Estimated by a model fitted to DFT

| Formula | Functional | Remark | Interfacial work of separation [J m⁻²] |
|---|---|---|---|
| CoGa (110)/RbO (011) stack | ML-predicted r²SCAN+rVV10 | this method failed a lab check: work of separation | 0.53 |
| ScN (100)/hexagonal BN (0001) stack | ML-predicted r²SCAN+rVV10 | - | 0.33 |
| In (110)/As (0001) stack | ML-predicted r²SCAN+rVV10 | - | 0.5 |
| WO2 (100) covered by Ce (001) | ML-predicted r²SCAN+rVV10 | this method has passed no lab check, and failed one on pairs that react | 2.7 |